Q: What does ML-r²SCAN+rVV10 give for Ti3Ni2SnCl18 in R3?
A: The electron effective mass is 19.5 m₀.

Task: estimate the ML-r²SCAN+rVV10 result for Na3Sc2SbTe6 in C2/m.
Answer: mh* 0.73 m₀

Task: estimate the ML-r²SCAN+rVV10 result for non-crystalline Ga15Sn4Se81 (at.%) (remark: a learned potential made the glass).
Answer: ΔEf -0.20 eV atom⁻¹

Task: estimate the ML-r²SCAN+rVV10 with HSE06 band edges result for the Td-MoTe2–1L Bi2Te3 interface (remark: this method failed a lab check).
Answer: Schottky barrier height for electrons -0.20 eV

Q: What does ML-r2SCAN give for In4Mg4Al in I4/mmm?
A: The bulk modulus is 48.2 GPa.

Task: estimate the ML-r2SCAN result for Hf4ScZn2Co6Ni9 in Pmmm.
Answer: free-carrier plasma frequency 2.57 eV

Q: What does ML-r²SCAN with HSE06's shift give for non-crystalline HfO2–SiO2–Sc2O3 (62 mol% HfO2, 31 mol% SiO2, 7 mol% Sc2O3) (remark: a learned potential made the glass; this method failed a lab check)?
A: The predicted Eg (Tauc) is 5.76 eV.

Q: What does ML-r²SCAN+rVV10 with HSE06 band edges give for the fcc Al (100)/1:2 ordered perovskite Ba3MgNb2O9 (11-20) interface (remark: this method failed a lab check)?
A: The Schottky barrier height for electrons is 0.13 eV.

Task: estimate the ML-r²SCAN+rVV10 result for PtSICl in Imm2.
Answer: isotropic average of the lattice thermal conductivity tensor at room temperature without isotopic disorder (phonon Boltzmann equation, r2SCAN meta-GGA) 6.8 W m⁻¹ K⁻¹

Q: What does ML-r2SCAN give for BaBi2SiO6 in Cmc2_1?
A: The predicted E_gap is 3.23 eV.

Q: What does ML-r2SCAN give for the (001) surface plane of Sr2GePd4Pb3 in P-42m?
A: The surface energy is 0.79 J/m².

Q: What does ML-r²SCAN+rVV10 with HSE06 band edges give for the trigonal Hf2N2S (01-11)/cubic GaAs (110) interface?
A: The valence band discontinuity ΔEv (positive if higher in Hf2N2S) is -0.74 eV.

Q: What does ML-r²SCAN+rVV10 give for RbLiMgZnAu2S4 in P-1?
A: The shear modulus μ is 10.8 GPa.

Q: What does ML-r²SCAN+rVV10 give for amorphous Ta57Te33Zr10 oxide (remark: a learned potential made the glass)?
A: The ΔEf is -2.50 eV atom⁻¹.

Q: What does ML-r2SCAN give for LaBeCrSi in Cm?
A: The free-carrier plasma frequency is 1.63 eV.

Q: What does ML-r2SCAN give for the (110) surface of CsMgInF6 in Imma (from the bulk band edges)?
A: The VBM depth below vacuum is 8.67 eV.

Q: What does ML-r2SCAN give for amorphous Co54La30Ti16 oxide (remark: a learned potential made the glass)?
A: The formation energy E_f is -2.69 eV atom⁻¹.

Task: estimate the ML-r2SCAN result for non-crystalline NbO0.54N1.31 (remark: a learned potential made the glass).
Answer: ε(0) 32.7

Q: What does ML-r²SCAN+rVV10 with HSE06 band edges give for the cubic BaSnO3 (100)/orthorhombic LaYO3 (100) interface?
A: The valence band discontinuity ΔEv (positive if higher in BaSnO3) is -0.56 eV.

Task: estimate the ML-r2SCAN result for a V5Si3 contact on H-terminated diamond (100).
Answer: interfacial energy per unit area (γ_int) 2.76 J/m²

Q: What does ML-r2SCAN give for crystalline PtW on amorphous HfSiO4 (remark: a learned potential made the glass)?
A: The unrelaxed work of separation is 1.67 J/m².

Task: estimate the ML-r2SCAN result for non-crystalline PbO–WO3–B2O3 (57.6 mol% PbO, 37.7 mol% WO3, 4.7 mol% B2O3) (remark: a learned potential made the glass).
Answer: ε(0) 17.9

Q: What does ML-r2SCAN give for Zr5Co2Ga in I4/mcm?
A: The bulk modulus is 114 GPa.

Q: What does ML-HSE06 + spin-orbit coupling give for the Al0.8125Ga0.1875P0.8125Sb0.1875/GaAs0.3125P0.6875 heterojunction, coherently strained to (001)-oriented InP (remark: this method failed a lab check)?
A: The valence band discontinuity ΔEv (positive if higher in Al0.8125Ga0.1875P0.8125Sb0.1875) is -0.23 eV.

Q: What does ML-r²SCAN+rVV10 give for Cs3K3Se4Te2 in P-62m?
A: The mh* is 2.01 m₀.

Q: What does ML-r2SCAN give for the (10-2) surface plane of Ti10Nb5Si6Te2S4 in P1?
A: The E_ads(O) from r2SCAN is -2.46 eV.

Task: estimate the ML-HSE06 result for a F-on-O substitution (FO) in scheelite ZrGeO4 (remark: further charges may be stable).
Answer: donor level (0/+) above Ev 4.89 eV

Q: What does ML-r2SCAN give for Ir3Cu3Zn2 in P4/mmm?
A: The shear modulus μ is 76 GPa.

Task: estimate the ML-r2SCAN result for the Bi3Mn–amorphous HfO2 interface (remark: a learned potential made the glass; this method failed a lab check).
Answer: gate electrode EWF 4.37 eV

Q: What does ML-r2SCAN give for Cd2TeSe in Pmc21 (temperature: 300)?
A: The isotropic average of the lattice thermal conductivity tensor at room temperature without isotopic disorder (phonon Boltzmann equation, r2SCAN meta-GGA) is 3.6 W m⁻¹ K⁻¹.

Q: What does ML-r²SCAN with HSE06's shift give for amorphous Si42Sr30Ca28 oxide (remark: a learned potential made the glass; this method failed a lab check)?
A: The predicted Eg (Tauc) is 5.83 eV.

Task: estimate the ML-r²SCAN+rVV10 result for non-crystalline HfO2–ZrO2–WO3 (76 mol% HfO2, 12 mol% ZrO2, 12 mol% WO3) (remark: a learned potential made the glass).
Answer: ΔEf -3.47 eV atom⁻¹